Neither calculated nor measured, every value below is a machine-learned model's estimate of what the named method would find. Some random noise has been added.

Going by ML-estimated HSE06, the full dissociation energy (cost of separating the cluster into a vacancy and individual dopants, all neutral) for a vacancy decorated with one N and one As on adjacent substitutional sites in Si should be 4.4 eV.
Note on substitutional Bi on the Si site and a single Hf interstitial in adjacent positions in the silicon lattice: pair binding energy (neutral charge states, negative if unbound) with ML-estimated HSE06 is 0.2 eV.
Applied to Fe at an interstitial site held at a vacancy with one As on neighbouring lattice sites in silicon, ML-estimated HSE06 gives the capture energy (drop in energy on adding one neutral interstitial to the neutral cluster) as 3.4 eV.
In this work, the binding energy (separated minus paired, all defects neutral) for a complex of Na on a host lattice site and the O-on-Si substitution at nearest-neighbour separation in Si at the ML-estimated HSE06 level is 3.3 eV.
ML-estimated HSE06 attachment energy (one extra neutral interstitial joining a neutral cluster, positive if bound) for a dopant-vacancy complex of composition SeV in germanium after capturing the B interstitial: 4.2 eV.
The value we adopt for the ML-estimated HSE06 complex binding energy (sum of the two neutral formation energies minus that of the neutral pair) of the 1NN complex of C at an interstitial site with Pd at a site normally held by Si in SiGe, ordered as zinc blende (the real alloy is random) is 1.7 eV.
Density functional theory with ML-estimated HSE06 puts the neutral-pair binding energy (positive when the pair is more stable than its separate neutral parts) for Zr on the Si sublattice adjacent to Li substituting for Ge in SiGe at 2.9 eV.
The ML-estimated HSE06 number for the pair binding energy (energy of the isolated neutral defects minus that of the neutral pair) of S on the Si sublattice adjacent to a single Cr atom replacing Si in silicon is about 2.39 eV.
Evaluating the pair binding strength (energy by which the neutral pair lies below its separate neutral constituents) for a pair of adjacent defects in germanium comprising an interstitial Co atom and substitutional Zn with ML-estimated HSE06 gives 1.1 eV.
Our ML-estimated HSE06 estimate of the stepwise interstitial binding energy for an interstitial O atom attached to a cluster of two N substituted next to a vacancy in germanium (remark: all defects neutral) is 2.2 eV.
Q: What is the ML-estimated HSE06 overall binding energy for a dopant-vacancy complex of composition B2P2V in Si (Fd-3m) (remark: all defects neutral)? A: 4.6 eV.
At the ML-estimated HSE06 level, the binding energy (neutral pair relative to its separate neutral parts, positive if bound) for the Sb_Si substitutional defect as a nearest neighbour of one Pd atom in an interstitial position in Si is 0.4 eV.
Evaluating the interstitial trapping energy (energy before capture minus energy after, neutral charge states throughout) for the complex formed when the S interstitial joins the vacancy-centred As4V cluster in silicon with ML-estimated HSE06 gives 0.87 eV.
As for the vacancy-dopant cluster B3NV in Ge (remark: all defects neutral), the cumulative binding energy with ML-estimated HSE06 comes out at 2.1 eV.
In the ML-estimated HSE06 description of an interstitial Na atom and Hf at an interstitial site in adjacent positions in the silicon lattice, the binding energy (energy released when two neutral defects form a neutral pair) is 0.7 eV.
The table lists the ML-estimated HSE06 pair binding energy for interstitial Mn in the first coordination shell of an interstitial vanadium atom in SiGe (F-43m) (remark: all defects neutral) as about 1.3 eV.
Q: What is the ML-estimated HSE06 defect-pair binding energy for a single Mg atom replacing Si directly beside the Nb-on-Si substitution in SiGe (F-43m) (remark: all defects neutral)? A: 1.4 eV.
